Output of a DFT surrogate for known or invented materials (not calculations)

Crystal; Symmetry; Theory; Resistivity at 300 K [μΩ cm]
CdTe; Fm-3m, No. 225; ML-PBEsol with spin–orbit coupling; 63
LiNi5Si3; P6_3/mcm, No. 193; ML-r2SCAN; 23.2
Sr6Ca10YAs2Rh5; Immm, No. 71; ML-r2SCAN; 65
Gd3PdSn3; C2/m; ML-r2SCAN; 81
InAuZn2; Fm-3m; ML-PBEsol with spin–orbit coupling; 11.8
Y2FeGe4; Amm2, No. 38; ML-r2SCAN; 79
Ti6MoCo5; Ibam, No. 72; ML-r2SCAN; 33.2
Te16MoPt4W3; P-1, No. 2; ML-r2SCAN; 125
NiNb8; I4/mmm; ML-PBEsol with spin–orbit coupling; 38.4
Ti4GaB4N; R-3m, No. 166; ML-r2SCAN; 27.7
LiPtAl; Pnma, No. 62; ML-r2SCAN; 11.6
In2Se; P-3m1; ML-PBEsol with spin–orbit coupling; 32.2
Sc2Al3Si2; C2/m, No. 12; ML-r2SCAN; 13.5
Y3Hf6Mo2N9; I-4m2, No. 119; ML-PBEsol; 29.3
ordered InAs1.5P1.5; R3m, No. 160; ML-r2SCAN; 73
DyRhIn5; P4/mmm, No. 123; ML-r2SCAN; 13.5
IrAuZn; P4/nmm; ML-PBEsol; 13.1
Fe8SnBPt2; P3_121, No. 152; ML-PBEsol; 38.1
Li2Zr9UAgSe16; P2/m, No. 10; ML-r2SCAN; 156
Ta2N3; P6_3/mmc, No. 194; ML-r2SCAN; 150
Nb2Ga; P4_2/mnm, No. 136; ML-r2SCAN; 67
DyFeCo3Ga; Pcca, No. 54; ML-PBEsol; 44.5
BaPd; P6_3/mmc, No. 194; ML-r2SCAN; 32.6
InCr2Se4; Fd-3m, No. 227; ML-r2SCAN; 99
W2Co3Rh3; Pm; ML-r2SCAN; 40.5
Hf9Bi3Ir2PbC6; R-3m, No. 166; ML-r2SCAN; 29.1
MgAl4Os; P2/m, No. 10; ML-r2SCAN; 28.9
ScCu9In2; R-3m; ML-PBEsol with spin–orbit coupling; 20.9
Ni3PdSi4; Pm; ML-r2SCAN; 13.6
Pr3Fe2Ni2Sn4; R3m, No. 160; ML-r2SCAN; 111
Ca8Pt2Bi; C2/m; ML-r2SCAN; 55
CaSc9Ge8Pd2; P-1, No. 2; ML-r2SCAN; 106